the (10-10) Pb3PdLa5 surface in P63/mcm was studied in ML-r2SCAN meta-GGA, where its work function Φ equals 3.84 eV.

Within ML-r²SCAN+rVV10, the (105) surface of ScPd2Bi in I4/mmm is found to have a work function Φ of 4.08 eV.